crystal	symmetry	case	method	remark	result
FeGa₂ZnSc₂O₈	Imma	-	ML-r2SCAN+U	without LO-TO splitting	highest phonon wavenumber at q = 0 (without LO–TO splitting) 695 cm⁻¹
TiAlScSrO₆	P2₁	O vacancy hopping, ion charge: -2, path: the easiest	ML-r2SCAN on a learned potential's paths	-	Em 0.62 eV
amorphous Nb84Ag13Zn3 oxide	-	-	ML-DFT (r2SCAN)	a learned potential made the glass	dielectric constant κ (static) 24.9
CaTiO₃ (calcium titanium oxide)	Pnma	-	ML-DFT (r2SCAN)	-	r2SCAN electronic dielectric constant 5.57
SiAg₂Br₄	Cc	-	ML-r2SCAN+rVV10	-	ΔHf -0.49 eV per atom
MoB₂ (molybdenum boride)	P6/mmm	-	ML-r2SCAN, quasi-harmonic to first order	-	mean linear thermal expansion coefficient at 300 K from r2SCAN 6.9 ppm/K
Tl (0001) contact to ML ZrS₂	-	-	ML-r2SCAN+rVV10	-	energy per unit area to separate the interface into unrelaxed slabs 0.64 J m⁻²
α-Al	-	Ru as a dilute alloying solute	ML-DFT (r2SCAN)	-	E_sol relative to the pure solute element -1.84 eV
Ba4MgGa2Bi4As2	P4/mmm	-	ML-r2SCAN+rVV10	-	plasma energy 3.53 eV
NbNpSe₃ (niobium neptunium selenide)	Pnma	-	ML-DFT (r2SCAN)	without LO-TO splitting	highest phonon wavenumber at q = 0 (without LO–TO splitting) 254 cm⁻¹
Sn-doped Pd at 650 K	-	-	ML-DFT (r2SCAN)	-	grain boundary segregation free energy -0.24 eV
Mo (110) in contact with CoSi (001)	-	-	ML-r2SCAN+rVV10	this method failed a lab check	work of interfacial separation per unit area 4.52 J m⁻²
TaNb₄C₂S	P6̄m2	-	ML-DFT (r2SCAN)	-	shear modulus of elasticity 118 GPa
Y2NiRh2Si3	Amm2	(302) surface	ML-RPBE	-	ΔE_O (RPBE) -1.59 eV
Ba₃B₂O₆	Pnnm	-	ML-hybrid DFT (HSE06)	-	predicted bandgap energy 5.21 eV
Y₂ScTe₃ (yttrium scandium telluride)	Immm	neutral Te vacancy, tellurium-rich environment	ML-r2SCAN+rVV10	-	formation energy 3.58 eV
RaK2ZnF6	P21/c	-	ML-DFT (r2SCAN)	-	valence-band hole effective mass 4.0 m₀
NaLiGe₄Pb₄S₁₀	P1	-	ML-r2SCAN+rVV10	-	ΔHf -0.64 eV per atom
KNa₂AgI₄ (potassium sodium silver iodide)	R3̄m	-	ML-r2SCAN+rVV10	-	electron effective mass m* 0.32 m₀
Al₄SiGeTeS	P1	-	ML-HSE06 with spin-orbit coupling where it matters, over all directions	-	electron effective mass m* 0.39 m₀
LiTiAlAs₄ (lithium titanium aluminum arsenide)	Cm	(010) face	ML-RPBE	-	ΔE_H (RPBE) -0.24 eV
amorphous 60Ga₂O₃–33Ta₂O₅–7Lu₂O₃ (mol%)	-	-	ML-r2SCAN with HSE06's shift	a learned potential made the glass; this method failed a lab check	predicted Tauc gap 4.75 eV
Ga₆GeIO₁₃F₃	Cm	-	ML-DFT (r2SCAN)	-	valence-band hole effective mass 4.5 m₀
DyMn₃Si (dysprosium manganese silicide)	P4/nmm	-	ML-r2SCAN+rVV10	-	shear modulus of elasticity 66 GPa